CsCdTa<sub>3</sub>O<sub>9</sub> (space group Pnma) was studied in ML-r²SCAN, where its hole mass equals 4 m_e. Within ML-r2SCAN+U, CsNiGaH<sub>6</sub> (space group Imma) is found to have a hole mass of 0.8 m_e.